# Predictions of a model fitted to DFT for known or invented materials

ML-r2SCAN run on Rb3NbPo4 (space group Pa-3, cubic) finished: r2SCAN band gap without spin-orbit coupling = 1.31 eV
ML-r2SCAN run on Y4Si3O12 (space group I-43d) finished: r2SCAN band gap without spin-orbit coupling = 5.52 eV
ML-r2SCAN run on Li3Cu3H7NCl (space group P-1, triclinic) finished: r2SCAN band gap without spin-orbit coupling = 0.61 eV
ML-r2SCAN run on CsGe7P15 (space group R3m, rhombohedral) finished: r2SCAN band gap without spin-orbit coupling = 0.96 eV
ML-r2SCAN run on P11H24C11N8O2 (space group R3, rhombohedral) finished: r2SCAN band gap without spin-orbit coupling = 2.17 eV
ML-r2SCAN run on SnB2O5 (space group P21/c) finished: r2SCAN band gap without spin-orbit coupling = 3.44 eV
ML-r2SCAN run on RbGaSi2O6 (space group P2_1/c, monoclinic) finished: r2SCAN band gap without spin-orbit coupling = 5.07 eV
ML-r2SCAN run on Y(TeO3)F (space group P2_1/m, monoclinic) finished: r2SCAN band gap without spin-orbit coupling = 3.74 eV
ML-r2SCAN run on O12H15N3S (space group Imm2, orthorhombic) finished: r2SCAN band gap without spin-orbit coupling = 4.46 eV
ML-r2SCAN run on CsLaBeS3 (space group P2_1, monoclinic) finished: r2SCAN band gap without spin-orbit coupling = 2.91 eV
ML-r2SCAN run on LaMgTiN3 (space group Fddd, orthorhombic) finished: r2SCAN band gap without spin-orbit coupling = 1.19 eV
ML-r2SCAN run on NaFe(CN2)2 (space group Pbcn, orthorhombic) finished: r2SCAN band gap without spin-orbit coupling = 0.75 eV
ML-r2SCAN run on BaSi(PO4)2 (space group C2/m) finished: r2SCAN band gap without spin-orbit coupling = 6.27 eV
ML-r2SCAN run on FrFe(SO4)2 (space group C2/m, monoclinic) finished: r2SCAN band gap without spin-orbit coupling = 2.16 eV
ML-r2SCAN run on BaCaMgTe3 (space group P21) finished: r2SCAN band gap without spin-orbit coupling = 1.95 eV
ML-r2SCAN run on RhAsSe (space group P2_1/c, monoclinic) finished: r2SCAN band gap without spin-orbit coupling = 0.46 eV
ML-r2SCAN run on Lu2ZnO6 (space group P-31m, trigonal) finished: r2SCAN band gap without spin-orbit coupling = 2.36 eV
ML-r2SCAN run on RaSr2La4Y2S12 (space group Cmc2_1, orthorhombic) finished: r2SCAN band gap without spin-orbit coupling = 2.08 eV
ML-r2SCAN run on Mg4Se3O (space group Pmn21) finished: r2SCAN band gap without spin-orbit coupling = 3.17 eV
ML-r2SCAN run on ZnGa14GeN16 (space group P-42m, tetragonal) finished: r2SCAN band gap without spin-orbit coupling = 2.09 eV
ML-r2SCAN run on W7MoSe16 (space group P-6m2, hexagonal) finished: r2SCAN band gap without spin-orbit coupling = 1.18 eV
ML-r2SCAN run on Hg3YScS6 (space group R-3c, rhombohedral) finished: r2SCAN band gap without spin-orbit coupling = 2.03 eV
ML-r2SCAN run on CuRhSe2 (space group R-3m) finished: r2SCAN band gap without spin-orbit coupling = 0.41 eV
ML-r2SCAN run on Na2UZrN4 (space group P2/m, monoclinic) finished: r2SCAN band gap without spin-orbit coupling = 1.25 eV
ML-r2SCAN run on Ca2Ge5N8 (space group Cc, monoclinic) finished: r2SCAN band gap without spin-orbit coupling = 2.71 eV
ML-r2SCAN run on ferroelectric PbBi2Ta2O9 finished: r2SCAN band gap without spin-orbit coupling = 3.02 eV
ML-r2SCAN run on BaMn3N2Cl2 (space group P31m, trigonal) finished: r2SCAN band gap without spin-orbit coupling = 1.06 eV
ML-r2SCAN run on Rb2UO2Se2 (space group P1, triclinic) finished: r2SCAN band gap without spin-orbit coupling = 1.29 eV
ML-r2SCAN run on SnW2C12O12 (space group P2/m) finished: r2SCAN band gap without spin-orbit coupling = 1.82 eV
ML-r2SCAN run on GaNbO4 (space group C2/m, monoclinic) finished: r2SCAN band gap without spin-orbit coupling = 4.02 eV
ML-r2SCAN run on Li4VRuO6 (space group C2, monoclinic) finished: r2SCAN band gap without spin-orbit coupling = 0.45 eV
ML-r2SCAN run on K2LiScAs2 (space group Ibam, orthorhombic) finished: r2SCAN band gap without spin-orbit coupling = 1.68 eV